Calculated results with some random noise added

With approximate HSE, we obtain for the (La_{Hf} + Ta_{Hf}) complex in ferroelectric orthorhombic hafnium(IV) oxide a (−/3−) CTL above the VBM of 5.14 eV.
With approximate HSE, we obtain for the (N_{Se} + V_{Se}) complex in 2H-tungsten(IV) selenide an E_bind (neutral pair from neutral constituents, isolated defects minus complex) of 0.95 eV.
With approximate HSE, we obtain for the (N_{O} + Si_{Zr}) complex in baddeleyite (zirconium(IV) oxide) (remark: N_O–Si_Zr(+5) can rearrange into a lower defect; N_O–Si_Zr(+5) may not be converged) an E_bind (N_{O}••••• + Si_{Zr}× ⇌ (N_{O}-Si_{Zr})•••••, isolated defects minus complex) of 2.29 eV.
Calculations on Ga on As's site in zinc-blende GaAs (F-43m) with approximate HSE yield a (−/2−) CTL above the VBM of 0.23 eV.
Calculations on a vanadium dopant on a Si site paired with a Si vacancy in 4H-carborundum with approximate HSE (remark: vanadium_Si–v_Si(0) can rearrange into a lower defect; vanadium_Si–v_Si can rearrange into a lower defect) yield a (0/−) CTL above the VBM of 1.25 eV.
Calculations on Fe migration by the interstitial mechanism in TiO2 (P42/mnm) (rutile, charge +3, unpaired electrons: 3) with approximate r²SCAN (remark: The test that the top is a first-order saddle didn't settle; If the spin changes on the way, to 5 unpaired electrons, the barrier in r2SCAN could be as low as 0.20 eV; In HSE06 the form with 5 unpaired electrons is 0.30 eV lower, and its own barrier is 0.24 eV) yield a [0 0 1] migration barrier of 0.73 eV.
Calculations on the (Al_{Si} + Ti_{Hf}) complex in hafnon (hafnium(IV) silicate) with approximate HSE yield an E_bind (Al_{Si}• + Ti_{Hf}• ⇌ (Al_{Si}-Ti_{Hf})••, isolated defects minus complex) of 0.03 eV.
With approximate HSE, we obtain for La on Zr's site next to Y on Zr's site in ZrSiO4 (I41/amd) (remark: a lower state of La_Zr–Y_Zr(+1) may be missing) an E_bind (La_{Zr}• + Y_{Zr}× ⇌ (La_{Zr}-Y_{Zr})•, isolated defects minus complex) of 0.55 eV.
Calculations on the (La_{Zr} + Si_{Hf}) complex in ordered Hf₀.₅Zr₀.₅O₂ (#7) (ordered alloy) with approximate HSE (remark: the host may rearrange around La_Zr–Si_Hf(+2); the host may rearrange around La_Zr(+1)) yield an E_bind (La_{Zr}• + Si_{Hf}• ⇌ (La_{Zr}-Si_{Hf})••, isolated defects minus complex) of 0.57 eV.
With approximate HSE, we obtain for the (Si_{In} + V_{Ga}) complex in CuAu-type In₀.₅Ga₀.₅As (ordered alloy) (remark: Si_In–v_Ga can rearrange into a lower defect; v_Ga can rearrange into a lower defect) an E_bind (Fermi level at the conduction band minimum, isolated defects minus complex) of 0.71 eV.
Calculations on Si on Al's site next to Ti on Al's site in wurtzite AlN (P63mc) with approximate HSE yield an E_bind (Si_{Al}• + Ti_{Al}• ⇌ (Si_{Al}-Ti_{Al})••, isolated defects minus complex) of -1.11 eV.
Calculations on Si on N's site next to interstitial O in β-Si3N4 (P63/m) with approximate HSE (remark: Si_N–O_i can rearrange into a lower defect) yield a (−/3−) CTL above the VBM of 4.39 eV.
Calculations on the (Al_{Si} + Sn_{Si}) complex in α-quartz silicon(IV) oxide with approximate HSE (remark: some electrons of Al_Si–Sn_Si(-2) may be the host's own) yield an E_bind (Fermi level at the conduction band minimum, isolated defects minus complex) of -1.16 eV.
Calculations on the (C_{N} + P_{N}) complex in GaN (gallium mononitride) with approximate HSE yield a (0/−) CTL above the VBM of 1.48 eV.
With approximate HSE, we obtain for the (P_{Si} + P_{Si}) complex in Si (elemental silicon) an E_bind (P_{Si}• + P_{Si}• + e⁻ ⇌ (P_{Si}-P_{Si})•, isolated defects minus complex) of -0.1 eV.
Calculations on Si on Ga's site next to a vacancy of Ga in InGaZnO4 (P2/m) (an ordered alloy) with approximate HSE (remark: Si_Ga–v_Ga can rearrange into a lower defect; the host may rearrange around v_Ga(0); v_Ga can rearrange into a lower defect) yield an E_bind (Fermi level in the middle of the gap, isolated defects minus complex) of 0.94 eV.
Calculations on the (Fᵢ + Hᵢ) complex in fluorite calcium difluoride with approximate HSE yield an E_bind (Fermi level at the conduction band minimum, isolated defects minus complex) of -0.33 eV.
Calculations on the (Zr_{In} + V_{O}) complex in bixbyite diindium trioxide with approximate HSE yield an E_bind (Fermi level in the middle of the gap, isolated defects minus complex) of -0.97 eV.
Calculations on the (Al_{Y} + N_{O}) complex in bixbyite yttrium sesquioxide with approximate HSE yield an E_bind (Al_{Y}× + N_{O}′ ⇌ (Al_{Y}-N_{O})′, isolated defects minus complex) of 0.26 eV.
With approximate r²SCAN, we obtain for interstitial Ca diffusion in Cu₂O (red copper oxide) (#224) (cuprite, q = +2) a three-dimensional migration energy of 0 eV.
Calculations on N on O's site in θ-Al2O3 (C2/m) with approximate HSE yield a (0/−) CTL above the VBM of 2.43 eV.
With approximate HSE, we obtain for the (Sn_{C} + Sn_{C}) complex in diamond (carbon) (remark: Sn_C–Sn_C(0) may not be converged; Sn_C–Sn_C(-2) may not be converged) a (0/2−) CTL below the CBM of 0.04 eV.
With approximate HSE, we obtain for the (Na_{Zn} + Hᵢ) complex in zinc-blende ZnS (#216) a (0/2−) CTL above the VBM of 2.77 eV.
Calculations on the (In_{Sn} + In_{Sn}) complex in α-tin(II) oxide (#129) with approximate HSE yield a (−/2−) CTL above the VBM of 0.2 eV.